Machine-learning estimates, not calculations

P63/mmc Ti(0001) on I41/amd Mg2NF(001)
functional: ML-estimated r2SCAN+rVV10
remark: this method failed a lab check: work of separation
work per unit area to separate the interface into two free surfaces: 2 J m-2

PtS (001) covered by BaSiF6 (10-10)
functional: ML-estimated r2SCAN+rVV10
work per unit area to separate the interface into two free surfaces: 0.37 J m-2

W2B (101) covered by WC (10-11)
functional: ML-estimated r2SCAN+rVV10
work per unit area to separate the interface into two free surfaces: 6.1 J m-2

Fm-3m CoSi2(110) on Pm-3m YbHg(100)
functional: ML-estimated r2SCAN+rVV10
work per unit area to separate the interface into two free surfaces: 2.94 J m-2

I4/mmm In(101) on Pm-3n Nb3Au(100)
functional: ML-estimated r2SCAN+rVV10
work per unit area to separate the interface into two free surfaces: 2.59 J m-2

CoGe (001) covered by Co2Al9 (101)
functional: ML-estimated r2SCAN+rVV10
work per unit area to separate the interface into two free surfaces: 3.89 J m-2

K2PtCl6 (100) covered by Pt3Si (11-1)
functional: ML-estimated r2SCAN+rVV10
remark: this method failed a lab check: work of separation
work per unit area to separate the interface into two free surfaces: 0.51 J m-2

HoTl (100) covered by FePt (001)
functional: ML-estimated r2SCAN+rVV10
work per unit area to separate the interface into two free surfaces: 4.1 J m-2

Cu3Ge (100) covered by TiGa3 (001)
functional: ML-estimated r2SCAN+rVV10
work per unit area to separate the interface into two free surfaces: 2.69 J m-2

I4/mmm Gd2BiO2(101) on I4/mcm CsN3(110)
functional: ML-estimated r2SCAN+rVV10
remark: this method failed a lab check: work of separation
work per unit area to separate the interface into two free surfaces: 0.38 J m-2

Cmc21 K2S3(010) on P4/nmm WO3(001)
functional: ML-estimated r2SCAN+rVV10
work per unit area to separate the interface into two free surfaces: 0.61 J m-2

Co2FeAl (111) covered by Ba3SnO (111)
functional: ML-estimated r2SCAN+rVV10
work per unit area to separate the interface into two free surfaces: 2.54 J m-2